Estimates from a network trained on simulations for possibly hypothetical materials (not first-principles results)

ML-r2SCAN predicts that SrAgSi6 (P4/mmm) has an ωp of 3.96 eV. ML-r2SCAN gives CuRhZn₃ (Cmcm) an ωp of 5.36 eV. ML-r2SCAN+rVV10, from the Fermi surface predicts that Ge₅Nd₂₀O₂₂Si₅ (P-3m1) has a mean plasma energy ħω_p of 1.44 eV. ML-r2SCAN gives GeRh₂Sr₄ (Cc) an ωp of 1.45 eV. ML-r2SCAN gives Mn₄N₄Sc₃Si₂ (Pmma) an ωp of 2.03 eV. ML-r2SCAN predicts that LaMgZn (Pmma) has an ωp of 3.27 eV. ML-r2SCAN predicts that Tb3In10Ga5Sn3 (P321) has an ωp of 4.07 eV. ML-r2SCAN gives CaCrIn (Pnma) a Drude plasma frequency calculated with r2SCAN of 2.23 eV. ML-r2SCAN gives Ba2TiAu (P31m) an ωp of 1.81 eV. ML-r2SCAN predicts that Mn₈Sc₃Ta (P1) has an ωp of 1.33 eV. ML-r2SCAN gives Au₂Mg₃Sn (P4/mmm) an ωp of 8.32 eV. ML-r2SCAN predicts that AlBiSn₄ (C2/m) has an ωp of 7.55 eV. ML-r2SCAN predicts that Ag₄Ba₃Sr (Fm-3m) has an ωp of 4.07 eV. ML-r2SCAN predicts that Ag3Sn6As (P3) has an ωp of 3.86 eV. ML-r2SCAN predicts that Ge₄La₃Mg₂ (C2/m) has an ωp of 2.30 eV. ML-r2SCAN+rVV10 gives PdZr₂ (P31m) an ωp of 2.80 eV. ML-r2SCAN gives AuMg₃Ni₂ (P4/m) an ωp of 5.63 eV. ML-r2SCAN+rVV10 predicts that Ag₄CdI₇ (P-1) has an ωp of 1.63 eV. ML-r2SCAN predicts that Ba₃EuO₉Rh₂ (P-42m) has an ωp of 1.09 eV. ML-r2SCAN gives CrRh3Zn2 (Cmmm) an ωp of 3.01 eV. ML-r2SCAN gives CdTlAs (R-3m) a Drude plasma frequency calculated with r2SCAN of 1.71 eV. ML-r2SCAN, from the Fermi surface predicts that BiInO₆RbSr (R3m) has a mean plasma energy ħω_p of 1.39 eV. ML-r2SCAN predicts that AgInSnY (Pmmm) has an ωp of 5.59 eV. ML-r2SCAN predicts that AuLa₃ORh (P2₁/m) has an ωp of 2.20 eV.